Rough figures, taken from calculations and perturbed at random

approximate HSE06 predicts that the P_C-N_i complex in 4H-SiC (remark: N_i can rearrange into a lower defect) has a pair binding energy (P_C(+1) + N_i(-1) → P_C–N_i(0)) of 1.05 eV.
approximate HSE06 gives substitutional Lu on the Hf site adjacent to a vacancy on the O sublattice in monoclinic HfO2 a E_B (neutral) of 3.96 eV.
approximate HSE06 gives Mg on Si's site next to interstitial Cu in alpha-quartz SiO2 in P3221 (remark: Mg_Si–Cu_i(+1) can rearrange into a lower defect; Mg_Si–Cu_i can rearrange into a lower defect; the host may rearrange around Mg_Si(0)) an association energy for Mg_Si(0) + Cu_i(+1) → Mg_Si–Cu_i(+1) of 3.02 eV.
approximate HSE06 predicts that Se on Si's site next to Sn on Si's site in silicon has a binding energy (positive if they attract) (Fermi level at mid-gap) of 0.12 eV.
approximate HSE06 gives the C_As-Te_As pair in zinc-blende GaAs in F-43m a binding energy in the neutral charge state of 1.62 eV.
approximate r2SCAN predicts that Ag atom at an interstitial site carrying total charge +1 in MgO in Fm-3m (rock-salt) has a long-range migration barrier (in all three dimensions) of 0.4 eV.
approximate r2SCAN gives the C_N–V_N complex in TaN in P-6m2 (WC-type) a long-range migration barrier (within the (0 0 1) plane) of 4.52 eV.
approximate HSE06 gives titanium replacing an aluminum atom beside substitutional fluorine on the oxygen sublattice in alpha-Al2O3 a binding energy for all-neutral constituents of 2.79 eV.
approximate HSE06 gives S_O + V_O complex [0] in garnet Y3Al5O12 (remark: At the highest saddle the closed shell isn't the lowest electronic state) a migration enthalpy (along [1 -1 -1]) of 3.68 eV.
approximate HSE06 predicts that the H interstitial in charge state +1 in tetragonal ZrO2 has a migration barrier (in all three dimensions) of 0.62 eV.
approximate HSE06 predicts that the C_N-F_N complex in wurtzite GaN has a Fermi-level-dependent binding energy at the conduction band's bottom of 0.76 eV.
approximate r2SCAN gives F_int with charge -1 in InGaAs2 (ordered zinc-blende) (remark: The lowest form's or the saddle's largest moves, in the smaller cell and then in HSE06, add up to over 0.8 Å, so HSE06's value is less sure) a migration enthalpy (within the (0 0 1) plane) of 0.46 eV.
approximate HSE06 predicts that the V_La-H_i pair in hexagonal La2O3 has a binding energy (positive if they attract) (Fermi level at mid-gap) of 1.71 eV.
approximate HSE06 predicts that Al on Si's site next to interstitial H in zircon (ZrSiO4) has a depth of the 0/-2 level below the CBM of 1.9 eV.
approximate HSE06 predicts that interstitially diffusing Ag [+1] in Ge (diamond-cubic) has a long-range migration barrier (in all three dimensions) of 0.53 eV.
approximate HSE06 gives a complex of magnesium substituting for titanium and nitrogen substituting for oxygen in anatase TiO2 in I41/amd a position of the 0/-3 level above the VBM of 2.62 eV.
approximate HSE06 gives C on O's site next to Ga on In's site in bixbyite In2O3 (remark: C_O–Ga_In(+6) may not be converged; C_O(+6) may not be converged) a binding energy (positive if they attract) (Fermi level at the host's own trapped hole's level) of 1.71 eV.